# ML estimates for materials that may not exist

We ran ML-r2SCAN on Al1 Nd3 O6 [Cmc2$_{1}$] and found that its electronic part of the relative permittivity (ε$_{el}$) is 3.83.
When As2 H3 Li1 O7 [P-1] is calculated with ML-r²SCANh, the electronic part of the relative permittivity (ε$_{el}$) is 2.59.
We ran ML-HSE06 on Y2NBr3 [C2/m] and found that its electronic part of the relative permittivity (ε$_{el}$) is 4.05.
When As1 Au1 K2 S4 [P2$_{1}$/m] is calculated with ML-HSE06, the electronic part of the relative permittivity (ε$_{el}$) is 4.26.
When Mg2 Mn3 O8 [Pmn2$_{1}$] is calculated with ML-r²SCAN+U and PBEsol+U, the electronic part of the relative permittivity (ε$_{el}$) is 6.06.
When Ca1 O6 V1 W1 [C2] is calculated with ML-HSE06, the electronic part of the relative permittivity (ε$_{el}$) is 4.25.
We ran ML-r²SCAN and r²SCAN+rVV10 on Mg6 S12 Se10 Sr15 [Immm] and found that its electronic part of the relative permittivity (ε$_{el}$) is 4.64.
We ran ML-HSE06 on Ge1 O1 Se1 Sr1 [Pnma] and found that its electronic part of the relative permittivity (ε$_{el}$) is 5.58.
When Bi6 Ga1 O12 V1 [P-1] is calculated with ML-r²SCANh, the electronic part of the relative permittivity (ε$_{el}$) is 5.52.
When HgBe6O7 [P63] is calculated with ML-r2SCAN, the electronic contribution to the dielectric constant from r2SCAN is 3.77.
We ran ML-HSE06 on In1 Mg2 O12 Sc1 Sr2 V2 [P2$_{1}$/c] and found that its electronic part of the relative permittivity (ε$_{el}$) is 3.53.
When Al1 In1 Se4 Zn1 [I-4] is calculated with ML-r2SCAN, the electronic part of the relative permittivity (ε$_{el}$) is 6.23.
We ran ML-HSE06, on the structure from r²SCAN+U on B6 Cr8 Fe3 O37 Si3 Sr7 [P-4m2] and found that its electronic part of the relative permittivity (ε$_{el}$) is 3.78.
When B5 In2 N11 Si3 [C2/m] is calculated with ML-HSE06, the electronic part of the relative permittivity (ε$_{el}$) is 4.12.
When FeHO2 [Cmc21] is calculated with ML-r²SCAN+U, the electronic part of the relative permittivity (ε$_{el}$) is 4.69.
We ran ML-HSEsol on Si7Ni14As4Se3S31 [P-1] and found that its electronic part of the relative permittivity (ε$_{el}$) is 7.38.
When Ac2SiO4(SO4) [I-4] is calculated with ML-r2SCAN, the electronic contribution to the dielectric constant from r2SCAN is 3.25.
We ran ML-r²SCAN+rVV10 and PBEsol+U on BaSn24Pb7Se32 [Cm] and found that its electronic part of the relative permittivity (ε$_{el}$) is 21.8.
We ran ML-HSE06 on Ba2Al2Se5 [Aea2] and found that its electronic part of the relative permittivity (ε$_{el}$) is 4.78.
When Ag5 Cs1 S3 [Pmma] is calculated with ML-r2SCAN, the electronic contribution to the dielectric constant from r2SCAN is 7.28.
We ran ML-r2SCAN on ordered Sr$_{0.5}$Ca$_{0.5}$TaN$_{3}$ [Fmm2] and found that its electronic contribution to the dielectric constant from r2SCAN is 7.74.
We ran ML-HSE06, on the structure from r²SCAN+rVV10 on Mg2 S3 Zn1 [Fdd2] and found that its HSE06 electronic dielectric constant is 4.20.
When Cs1 Fe2 O4 [P6$_{3}$22] is calculated with ML-r²SCANh, the electronic part of the relative permittivity (ε$_{el}$) is 3.98.
We ran ML-HSE06 on Ag1 Ca1 F6 Ni1 [C2/c] and found that its electronic part of the relative permittivity (ε$_{el}$) is 2.73.